These notes report only estimates from a machine-learned model of what the named methods would give, not calculations or measurements. Some random noise has been added.

With exchange and correlation described by ML-predicted r2SCAN+rVV10, the relaxed work of separation for Tl(0001) on C40-type TaSi2(10-11) with 6.8 atoms of Si per square nanometre between them (remark: this method has passed no lab check, and failed one on pairs that react) is 1.2 J/m2.
Checked the ML-predicted HSE06 total complex binding energy (summed formation energies of the neutral constituents minus that of the neutral cluster) for a complex of one vacancy and two As and two Ga on adjoining lattice sites in germanium and got about 4.0 eV.
Evaluating the work of separation after relaxation for a layer of Mo(110) on a substrate of ZrN(110) (rock salt structure) with B impurities at 6.8e14 cm⁻² sandwiched between them (remark: not checked against measurements) with ML-predicted r2SCAN gives 3.8 J/m².
Entry for the RuAl(110)/ζ-Fe2N-type W2C(101) boundary decorated with O impurities at 4.7e14 cm⁻² (remark: not checked against measurements): ML-predicted r2SCAN relaxed film-substrate work of separation = 1.8 J/m².
Estimated defect-defect binding energy for substitutional As on the Be site next to Sr on the Be sublattice in BeO (remark: all defects neutral) (ML-predicted HSE06): 0.5 eV.
The segregation energy (energy change on moving the dopant from inside the semiconductor to its most stable interface site) for one O atom in an interstitial position at the plane of contact between V3Sn and Si(111) (remark: an idealized interface), according to ML-predicted r2SCAN, is -0.7 eV.
Within the ML-predicted r2SCAN approximation, the segregation energy per dopant atom for the vanadium interstitial placed at the Cr-on-Si(111) interface (remark: an idealized interface) takes the value -3.3 eV.
If ML-predicted HSE06 is used for the 1NN complex of Fe on the Ga sublattice with Cr substituting for Ga in GaSb (F-43m), the resulting pair dissociation energy (energy needed to split the neutral pair into isolated neutral defects) is 0.40 eV.
For a system consisting of the Mo(110)-on-YF3(010) (β-YF3 structure) interface carrying 2.4 atoms/nm² of B (remark: not checked against measurements), the ML-predicted r2SCAN film-substrate work of separation (including relaxation, with the impurity remaining on the surface where it is more stable) is 0.04 J/m2.
The short answer is that the ML-predicted r2SCAN segregation energy per atom (most stable interface position minus a position inside the semiconductor) for a single Cr interstitial at the ScSi/SiGe(110) interface (remark: an idealized interface) is -1.82 eV.
For a complex of substitutional Mg on the Si site and one Ga atom in place of a host Si atom at nearest-neighbour separation in silicon, ML-predicted HSE06 gives the neutral-pair binding energy as 0.67 eV.
For the Te4V complex in silicon (remark: all defects neutral), the cumulative binding energy expected from ML-predicted HSE06 is 10.8 eV.
Method: ML-predicted r2SCAN; property: interfacial segregation energy (energy at the preferred interface site, taking the semiconductor interior as zero); structure: a single Nb interstitial at the boundary between Si(110) and a film of IrSi (remark: an idealized interface); value: about -1.2 eV.
In the ML-predicted r2SCAN description of the Hf_i defect in the interfacial region of Mo (bcc)/Si(001) (remark: an idealized interface), the interfacial segregation energy is about -2.8 eV.
For reference, the ML-predicted r2SCAN relaxed separation work for Ni(111) on ilmenite-type ZnTiO3(0001) with 1.1e15 atoms/cm² of O between them (remark: not checked against measurements) is 0.4 J/m².
Q: What is the ML-predicted r2SCAN interface segregation energy (referenced to the dopant inside the semiconductor, negative if the best interface site attracts it) for Si on the Ge sublattice placed at the Ag3Sn (relaxed from COD 9011118)-on-Ge(001) interface (remark: an idealized interface)? A: 0.0 eV.
Estimated interfacial segregation energy (energy at the preferred interface site, taking the semiconductor interior as zero) for an extra O atom between lattice sites at the interface of Mo (bcc) on Si(001) (remark: an idealized interface) (ML-predicted r2SCAN): about -0.6 eV.
